Properties predicted by machine learning for possibly hypothetical materials

We ran ML-r²SCAN on LiMgRhH₆ (space group F4̄3m) and found that its electron effective mass is 0.47 m_0. We ran ML-r2SCAN+rVV10 on amorphous 57.6ZnO–37.7HfO₂–4.7Al₂O₃ (mol%) (remark: a learned potential made the glass) and found that its E_form is -2.66 eV atom⁻¹. When amorphous 73.1SiO₂–19.8Al₂O₃–7.2HfO₂ (mol%) is calculated with ML-r2SCAN+rVV10 (remark: a learned potential made the glass), the E_form is -3.05 eV atom⁻¹. We ran ML-r2SCAN+U+rVV10 on Rb₂GeBr₂Cl₄ (space group I4/mmm) and found that its estimated electronic band gap is 1.75 eV. We ran ML-r2SCAN+rVV10 on C₁₀H₁₂Br₂O₄ (space group P2₁/c) and found that its bulk modulus is 14.0 GPa. When Sc4In2CN (space group P-3m1) is calculated with ML-r²SCAN (remark: without LO-TO splitting), the top zone-centre optical mode is 554 cm-1. When Ca₃ZrSi₁₂ (space group P4/mmm) is calculated with ML-r²SCAN, the shear modulus G is 61 GPa. We ran ML-r2SCAN+rVV10 on amorphous Y59Al24La17 oxide (remark: a learned potential made the glass) and found that its modulus of elasticity is 106 GPa. We ran ML-r2SCAN+rVV10 on amorphous Si₀.₈₈Sr₀.₁₂O₀.₄₀₂N₀.₉₈₅ (remark: a learned potential made the glass) and found that its modulus of elasticity is 165 GPa. We ran an ML model of a dielectric-dependent hybrid + SOC on β-In0.5Ga1.5O3/β-Al0.5In0.5GaO3 on β-AlIn0.25Ga0.75O3(−201) (remark: this method failed a lab check) and found that its barrier height for holes going from β-In₀.₅Ga₁.₅O₃ to β-Al₀.₅In₀.₅GaO₃ is -0.09 eV. We ran ML-HSE on SrAl₂Se₄ (space group Cccm) and found that its estimated electronic band gap is 3.97 eV. When amorphous 84.4HfO₂–11.5BaO–4.2La₂O₃ (mol%) is calculated with ML-r2SCAN+rVV10 (remark: a learned potential made the glass), the modulus of elasticity is 119 GPa.